At the ML model of a learned potential level, amorphous SiAlScON (17 at.% Si, 15.5 at.% Al, 5.3 at.% Sc, 55.9 at.% O and 6.2 at.% N) shows a density ρ of 2.75 g/cm^3.